Throughout this document, values are a machine-learned model's estimates of what the named functional would produce, not calculations or measurements. Some random noise has been added.

In this work, the binding energy (cost of moving the two defects far apart, all species neutral) for an adsorbed Co atom and an extra Cu atom on the monolayer side by side in monolayer MoS2 at the estimated HSE06 level is about 1.01 eV.
Estimated HSE06 pair binding strength (energy by which the neutral pair lies below its separate neutral constituents) for a pair of adjacent defects in monolayer WSe2 comprising Mn at a site normally held by W and C substituting for Se: 1.0 eV.
Entry for bulk hexagonal BN with Ag at an interstitial site sitting right next to Nb at an interstitial site: estimated HSE06 pair dissociation energy (energy needed to split the neutral pair into isolated neutral defects) = 1.7 eV.
At the estimated HSE06 level, the complex binding energy (sum of the two neutral formation energies minus that of the neutral pair) for the Pt-on-N substitution paired with an interstitial Cl atom at nearest-neighbour distance in orthorhombic Si2N2O is about 1.77 eV.
Q: What is the estimated HSE06 neutral-state binding energy for a single Bi atom replacing O as a nearest neighbour of an interstitial Al atom in α-Al2O3? A: 4.6 eV.
The defect-pair binding energy for ZrO2 (P21/c) with substitutional Nb on the Zr site sitting right next to interstitial O (remark: all defects neutral), according to estimated HSE06, is 3.4 eV.
The entry for the first-neighbour pair formed by C occupying one B site and one Ag atom in an interstitial position in cubic BN records the estimated HSE06 defect-pair binding energy (all species neutral, positive for attraction) as 3.0 eV.
For the product of C at an interstitial site falling into the V_O defect in polar orthorhombic HfO2 (remark: all defects neutral), we find the estimated HSE06 pair binding energy to be 4.2 eV.
Note that the estimated HSE06 defect-pair binding energy (all species neutral, positive for attraction) for the Sr_Ca substitutional defect adjacent to Sb on the Ca sublattice in CaF2 (Fm-3m) is 1.3 eV.
